Machine-learning estimates, not calculations

film of ZrB12(110) on ZrSe3(001) by estimated r2SCAN+rVV10 (remark: this method failed a lab check: work of separation) → ideal work of separation 1.3 J/m2
film of Pt2Si(112) on YScO3(001) by estimated r2SCAN+rVV10 (remark: this method failed a lab check: work of separation) → ideal work of separation 1.8 J/m2
Au(001) on a baddeleyite-structured ZrO2(−111) substrate by estimated r2SCAN+rVV10 (remark: this method failed a lab check: a work of adhesion's change between two substrates) → ideal work of separation 0.9 J/m2
film of YCu5(0001) on Cu3Al(021) by estimated r2SCAN+rVV10 → ideal work of separation 3.4 J/m2
film of Nb(100) on Pd3Te2(110) by estimated r2SCAN+rVV10 → ideal work of separation 3.9 J/m2
film of ZrB2(0001) on SrMoO4(001) by estimated r2SCAN+rVV10 (remark: this method failed a lab check: work of separation) → ideal work of separation 2.2 J/m2
film of YZn(100) on LiPb(10-11) by estimated r2SCAN+rVV10 → ideal work of separation 2.5 J/m2
film of MgAg(110) on PbSe(100) by estimated r2SCAN+rVV10 (remark: this method failed a lab check: work of separation) → ideal work of separation 1 J/m2
film of Ti6Ge5(011) on TiSi(001) by estimated r2SCAN+rVV10 → ideal work of separation 3 J/m2
film of RhTe(10-10) on CaSe(100) by estimated r2SCAN+rVV10 (remark: this method failed a lab check: work of separation) → ideal work of separation 0.3 J/m2
film of Ta(111) on CaZn2P2(0001) by estimated r2SCAN+rVV10 (remark: this method failed a lab check: work of separation) → ideal work of separation 3.1 J/m2
Fm-3m CoSi2(111) on Pm-3m ScPt(110) by estimated r2SCAN+rVV10 → ideal work of separation 3.1 J/m2
film of Cu2O(110) on RbBr(110) by estimated r2SCAN+rVV10 → ideal work of separation 0.8 J/m2
I4/mmm NbPd3(001) on Pnma SrHfO3(101) by estimated r2SCAN+rVV10 (remark: this method failed a lab check: work of separation) → ideal work of separation 2.5 J/m2
Pm-3m ScPt(110) on P-3m1 SnSe2(0001) by estimated r2SCAN+rVV10 (remark: this method failed a lab check: work of separation) → ideal work of separation 2.2 J/m2
Pnma GdGaO3(100) on F-43m CuI(110) by estimated r2SCAN+rVV10 → ideal work of separation 0.3 J/m2
film of CoSi2(110) on CuRhO2(10-14) by estimated r2SCAN+rVV10 (remark: this method failed a lab check: work of separation) → ideal work of separation 3.2 J/m2
R-3m CaGa2As2(10-14) on P-31m BaSb2O6(11-20) by estimated r2SCAN+rVV10 → ideal work of separation 1.1 J/m2
film of HfW2(110) on Cu2GeS3(010) by estimated r2SCAN+rVV10 (remark: this method failed a lab check: work of separation) → ideal work of separation 3.7 J/m2
Hf(0001) on a NaTaO3(010) substrate by estimated r2SCAN+rVV10 (remark: this method failed a lab check: a work of adhesion's change between two substrates) → ideal work of separation 1.4 J/m2
film of cubic CuI(111)A on GaSb(111)A by estimated r2SCAN+rVV10 → ideal work of separation 0.5 J/m2
Ca(001) on HfO2(101) (tetragonal zirconia structure) by estimated r2SCAN+rVV10 (remark: this method failed a lab check: a work of adhesion's change between two substrates) → ideal work of separation 1.2 J/m2
film of Os(0001) on WC(10-11) by estimated r2SCAN+rVV10 → ideal work of separation 5.1 J/m2
film of cubic La(111) on LaMg2(100) by estimated r2SCAN+rVV10 → ideal work of separation 1.7 J/m2